| formula | symmetry | theory | r2SCAN-calculated average linear thermal expansivity at T = 300 K [10⁻⁶/K] |
|---|---|---|---|
| Hf₂MgCu₇Si₄Ir₆ | P6̄m2 | ML-r²SCAN, quasi-harmonic to first order | 9.3 |